Estimates for ideal, clean interfaces

According to ML-r2SCAN+rVV10, the hexagonal Ti(10-11)/tetragonal TiAl(101) interface has an ideal work of separation (W_sep) of 3.81 J/m2.

At the ML-r2SCAN+rVV10 level, the cubic Mo3Ge(100)/fcc Co(100) interface shows an ideal work of separation (W_sep) of 4.59 J/m2.